Surrogate-model predictions

SrTiO<sub>3</sub>(110) [Pm-3m] covered by Zr(0001) [P6<sub>3</sub>/mmc] by estimated r²SCAN+rVV10 (remark: this method failed a lab check: work of separation) → work of separation 2.62 J/m²
WN(0001) [P-6m2] covered by TaNi<sub>2</sub>(110) [I4/mmm] by estimated r²SCAN+rVV10 → work of separation 5.8 J/m²
Sr<sub>2</sub>Ge(100) [Pnma] covered by V<sub>3</sub>Sn(100) [Pm-3n] by estimated r²SCAN+rVV10 (remark: this method failed a lab check: work of separation) → work of separation 1.68 J/m²
Sm<sub>2</sub>O<sub>2</sub>S(01-11) [P-3m1] covered by LaN(100) [Fm-3m] by estimated r²SCAN+rVV10 → work of separation 1.03 J/m²
TaN(10-11) [P-6m2] covered by Nb<sub>2</sub>AlC(0001) [P6<sub>3</sub>/mmc] by estimated r²SCAN+rVV10 → work of separation 4.87 J/m²
Ta<sub>5</sub>B<sub>6</sub>(010) [Cmmm] covered by CrO<sub>2</sub>(101) [P4<sub>2</sub>/mnm] by estimated r²SCAN+rVV10 → work of separation 2.97 J/m²
SmRh(100) [Pm-3m] covered by Cr(100) [Im-3m] by estimated r²SCAN+rVV10 → work of separation 4 J/m²
SiTe<sub>2</sub>(10-10) [P-3m1] covered by RhSi(100) [P2<sub>1</sub>3] by estimated r²SCAN+rVV10 → work of separation 1.23 J/m²
Pnma MoO3(100) on Imma Zn2SnO4(001) [spinel (100)] by estimated r²SCAN+rVV10 → work of separation 0.57 J/m²
Co(0001) [P6<sub>3</sub>/mmc] covered by ThRh<sub>3</sub>(111) [Pm-3m] by estimated r²SCAN+rVV10 → work of separation 3.74 J/m²
Cu<sub>2</sub>CdGeTe<sub>4</sub>(001) [I-42m] covered by YH<sub>2</sub>(111) [Fm-3m] by estimated r²SCAN+rVV10 (remark: this method failed a lab check: work of separation) → work of separation 1.25 J/m²
Pm-3m VRh3(111) on Fm-3m SrF2(111) by estimated r²SCAN+rVV10 (remark: this method failed a lab check: work of separation) → work of separation 0.72 J/m²
CsH(110) [Fm-3m] covered by Fe<sub>3</sub>Al<sub>2</sub>Si<sub>4</sub>(010) [Cmcm] by estimated r²SCAN+rVV10 (remark: this method failed a lab check: work of separation) → work of separation 1 J/m²
Na<sub>3</sub>AgO<sub>2</sub>(110) [Ibam] covered by CdS(100) [F-43m] by estimated r²SCAN+rVV10 → work of separation 1.12 J/m²
ZrSe<sub>2</sub>(0001) [P-3m1] covered by PrB<sub>6</sub>(111) [Pm-3m] by estimated r²SCAN+rVV10 (remark: this method failed a lab check: work of separation) → work of separation 0.47 J/m²
Au(001) on TiAl-ended Ti3AlN(001) (antiperovskite structure) by estimated r²SCAN+rVV10 (remark: this method has passed no lab check, and failed one on pairs that react) → work of separation 3.18 J/m²